Surrogate-model predictions

A complex of P at a Si site and the C vacancy in 4H-SiC [P63mc] was studied in ML-predicted HSE06, where its fixed-charge binding energy (q = 0) equals 1.98 eV.
Within ML-HSE06, the Nb-on-Hf substitution directly beside one Ni atom in an interstitial position in monoclinic HfO2 is found to have a neutral-state association energy of 0.41 eV.